Predictions of a model fitted to DFT for known or invented materials (not calculations)

When Sr<sub>2</sub>Fe<sub>2</sub>ZrO<sub>7</sub>(201) [#113] is calculated with ML-r2SCAN, the ionization energy is 4.82 eV.

When Ba<sub>3</sub>O<sub>2</sub>(PO<sub>4</sub>) [#8] is calculated with ML-HSE06, the high-frequency dielectric constant is 3.09.

We ran ML-r2SCAN on Zr<sub>8</sub>ScInN<sub>6</sub> [#164] and found that its Drude plasma frequency is 2.75 eV.

We ran ML-r2SCAN+rVV10 on Ba<sub>4</sub>As<sub>2</sub>O (001) [I4/mmm] on top of NdBO<sub>3</sub> (100) [Pnma] (remark: this method failed a lab check) and found that its ideal work of separation is 0.92 J m⁻².